Estimates, from a fitted model

Columns: ML-estimated θ_D [kelvin]; ML-estimated melting temperature T_m [K]; ML-estimated thermal conductivity [W/(m K)]
LaAl2Pt5 [I4/mmm], 270, 1900, 25.5
Rb3InP2, 170, 970, 1.09
CsMgFeCl6, 180, 740, 1.28
BRu3 [Pnma], 440, 1900, 17.8
RbNi5 [P6/mmm], 320, 1400, 28.0
BaP3, 270, 1400, 1.96
Zr2Pd6Si, 270, 1800, 11.6
K2RbBi4, 120, 760, 4.88